## amorphous Fe71Mo10P19
ML-r²SCAN results
remark: a learned potential made the glass; the modulus is about 15% above a fully relaxed glass's
Young's modulus E: 150 GPa